Calculated results with some random noise added

Calculations on S substituting for C next to S substituting for C (S$_{C}$–S$_{C}$) in 4H-silicon carbide with approximate DFT-HSE06 (remark: S_C–S_C(+4) may not be converged) yield a (3+/4+) transition level below the conduction band of 1.45 eV.